Estimates, from a fitted model

LaMnCaO6, ML-estimated band gap energy: 3.00 electron-volts (RT)